Surrogate-model predictions

{"formula": "Sc2O3", "sg": "Ia-3", "case": "Mo migration by the vacancy mechanism, bixbyite, on Sc's site, paired with a vacancy of Sc, charge -2", "xc": "surrogate HSE06", "migration barrier [eV]": 3}
{"formula": "4H-carborundum", "sg": "P63mc", "case": "diffusion of the Mo_C-v_C complex, +1 charge state", "xc": "estimated r2SCAN", "migration barrier [eV]": 5.08}
{"formula": "wurtzite beryllium monoxide", "sg": "P63mc", "case": "diffusion of interstitial lanthanum, +3 charge state", "xc": "estimated r2SCAN", "migration barrier [eV]": 2.62}